Throughout this document, values are a machine-learned model's estimates of what the named functional would produce, not calculations or measurements. Some random noise has been added.

Checked the surrogate HSE06 E_bind (positive if bound) for neutral pair from neutral constituents for a nearest-neighbor As(Sc)–Fe(Sc) pair in cubic scandium sesquioxide (Ia-3, No. 206) and got 1.0 eV.
Property: interstitial binding energy (relative to the existing neutral cluster and a distant neutral interstitial, positive if bound); system: a single vanadium interstitial added to a complex of one vacancy and two S on adjoining lattice sites in diamond cubic silicon (Fd-3m); surrogate HSE06 value: 1.8 eV.
The attachment energy (one extra neutral interstitial joining a neutral cluster, positive if bound) that surrogate HSE06 assigns to a complex of one vacancy and two S on adjoining lattice sites in Ge after capturing one Na atom in an interstitial position is 2.4 eV.
For a cluster of one Zn substituted next to a vacancy in germanium after capturing the Na interstitial, we find the surrogate HSE06 interstitial trapping energy (energy before capture minus energy after, neutral charge states throughout) to be about 2.1 eV.
What does surrogate HSE06 give for the binding energy (positive if they attract) (between neutral defects) of an indium–magnesium defect pair (In_Si–Mg_Si) in Si? 0.96 eV.
